| Formula | Space group | System | Functional | Remark | Result |
|---|---|---|---|---|---|
| Sr4Ga8NiPd2Rh2Au6 | P-4m2 | - | ML-r²SCAN | - | rigidity modulus 24.5 GPa |
| O in Mo at 500 K | - | - | ML-r²SCAN | - | ΔG$_{seg}$ at grain boundaries -2.69 eV |
| Co2MoAl | Fm-3m | (211) surface | ML-r²SCAN | - | workfunction 4.34 eV |
| TaPt$_{4}$Ga$_{3}$ | No. 139 | - | ML-GGA-PBEsol | - | heat of formation -0.57 eV atom⁻¹ |
| La$_{3}$In/InP(100) interface | - | - | ML-r²SCAN | - | interface energy per unit area -2.36 J m-2 |
| TcMo2Se6 | Cmcm | - | ML-r2SCAN+rVV10 | - | bulk elastic modulus 49.5 GPa |
| BaFeO$_{2}$ | No. 152 | - | ML-r2SCAN+U | - | bulk elastic modulus 88 GPa |
| Ta$_{3}$Co$_{3}$O$_{11}$ | No. 201 | - | ML-r²SCAN | - | estimated band gap 0.71 eV |
| Hg0.4375Cd0.5625S0.8125Te0.1875/Al0.375Ga0.625As0.5625Sb0.4375 on InP(110) | - | - | ML-HSE06+SOC | this method failed a lab check | CBO (Al$_{0.375}$Ga$_{0.625}$As$_{0.5625}$Sb$_{0.4375}$ − Hg$_{0.4375}$Cd$_{0.5625}$S$_{0.8125}$Te$_{0.1875}$) 1.06 eV |
| ZrMn$_{3}$FeSi$_{5}$Rh$_{7}$ | No. 204 | - | ML-r²SCAN | - | estimated band gap 0.00 eV |
| MgScO(BO$_{3}$) | No. 26 | neutral O vacancy, O-rich limit | ML-r²SCAN | - | energy of formation 6.37 eV |
| Na$_{3}$LiMg$_{2}$F$_{8}$ | No. 2 | - | ML-r2SCAN+rVV10 | - | bulk elastic modulus 67 GPa |